Provenance: each value below was estimated by a machine-learned model emulating the named method, and none was calculated or measured. Some random noise has been added.

At the ML-r²SCAN level, the interface segregation energy for a single Se atom replacing Ge at the plane of contact between Pt and Ge(110) (remark: an idealized interface) is -1.9 eV.
The segregation energy (minimum dopant energy over interface sites minus its energy within the semiconductor) obtained with ML-r²SCAN for an interface between YGe and Si(111) containing interstitial Zr (remark: an idealized interface) is about -1.4 eV.
In the ML-r²SCAN description of a single Ga atom replacing Si at the interface of NbB on Si(100) (remark: an idealized interface), the segregation energy (dopant energy at the best interface site minus that inside the semiconductor) is -1.1 eV.
Here the dopant segregation energy (positive if the dopant prefers the semiconductor interior to every interface site) for the Sc_i defect at the interface of ScAs on Si(100) (remark: an idealized interface) is given by ML-r²SCAN as -1.97 eV.
This section concerns Fe at an interstitial site at the junction of CaSi and Si(110) (remark: an idealized interface), whose interface segregation energy (lowest-energy interface site minus semiconductor bulk site) in ML-r²SCAN is -1.59 eV.
In ML-r²SCAN, the segregation energy (energy change on moving the dopant from inside the semiconductor to its most stable interface site) associated with an interstitial Al atom located at the Si(100)/Bi boundary (remark: an idealized interface) is -1.2 eV.
In the ML-r²SCAN description of a single Zn atom replacing Si in the interfacial region of Mg/Si(100) (remark: an idealized interface), the best-site segregation energy is -2.1 eV.
Here the segregation energy (negative when the best interface site is more stable than a site inside the semiconductor) for an interface between ZrGe and Si(111) containing C substituting for Si (remark: an idealized interface) is given by ML-r²SCAN as -1.59 eV.
The predicted dopant segregation energy (best interface site relative to the semiconductor interior, negative if the interface is preferred) for an interstitial Li atom at the interface that Si(100) forms with amorphous Si0.7Ge0.3O2 (remark: an idealized interface; a learned potential made the glass), using ML-r²SCAN, is -2.89 eV.
Result for one Be atom in place of a host Si atom located at the Si(100)/AuCu3 (relaxed from COD 9013496) boundary (remark: an idealized interface), ML-r²SCAN level, bulk-to-interface transfer energy (dopant energy at the best interface site minus that in the semiconductor): about -1.4 eV.
